Estimates, from a fitted model

For each compound: ML-estimated elastic stiffness constant C33 [GPa]; ML-estimated bulk modulus [GPa]; ML-estimated polycrystalline shear modulus [GPa]; ML-estimated energy of formation [eV per atom]; ML-estimated Debye characteristic temperature [K]
NiS6, 45.4 19.3 15 -0.17 240
Zr0.98Dy0.02, 154 91 37 -0.06 280
Mn0.294Ru0.686Mg0.01Ca0.01CO3, 130 101 40 -1.41 420
GaAsS4, 43.0 22.2 14 -0.42 240
ErNi2B2N, 320 205 90 -0.77 440